Machine-learning estimates, not calculations

With ML-estimated DFT-HSE06, we obtain for diffusion of interstitial Ni in zinc-blende indium phosphide in F-43m (q = +2) a migration barrier of 1.01 eV. With estimated DFT-HSE06, we obtain for Br migration by the interstitial mechanism in ZnSe in F-43m (zinc-blende, charge -1) a migration barrier of 0.97 eV. Calculations on C-vacancy-assisted migration of C-site Pt in rock-salt titanium carbide in Fm-3m with estimated DFT-r2SCAN yield a migration barrier of 4.38 eV. Calculations on Ga-vacancy-assisted migration of Ga-site Hf in zinc-blende gallium antimonide in F-43m (q = +1) with estimated DFT-r2SCAN yield a migration barrier of 1.88 eV. With ML-predicted DFT-r2SCAN, we obtain for Bi migration by the vacancy mechanism in TaN in P-6m2 (WC-type, on N's site, paired with a vacancy of N) a migration barrier of 5.27 eV. Calculations on Hf migration by the vacancy mechanism in BAs in F-43m (zinc-blende, on B's site, paired with a vacancy of B, charge +1) with ML-predicted DFT-r2SCAN yield a migration barrier of 4.01 eV. Calculations on Pt migration by the interstitial mechanism in La2O3 in P-3m1 (hexagonal, charge +1) with surrogate DFT-r2SCAN yield a migration barrier of 1.16 eV. Calculations on diffusion of interstitial Be in 3C-silicon carbide in F-43m (q = 0) with ML-predicted DFT-HSE06 yield a migration barrier of 2.1 eV. With surrogate DFT-r2SCAN, we obtain for diffusion of interstitial Ge in zinc-blende ZnS in F-43m (q = +4) a migration barrier of 1.76 eV. With surrogate DFT-r2SCAN, we obtain for Hf-vacancy-assisted migration of Hf-site Fe in monoclinic hafnia in P2₁/c (q = -5) a migration barrier of 2.65 eV. Calculations on diffusion of interstitial K in fluorite-type calcium fluoride in Fm-3m (q = +1) with surrogate DFT-HSE06 yield a migration barrier of 1.98 eV. With surrogate DFT-r2SCAN, we obtain for Ti-vacancy-assisted migration of Ti-site Fe in hcp titanium in P6₃/mmc a migration barrier of 0.7 eV.